# Neural-network predictions for known or invented materials (not calculations)

[ML-r2SCAN+rVV10] Pm-3m SrTiO3(110)/Fm-3m Co2MnSn(100) stack: shortest distance across = 1.8 Å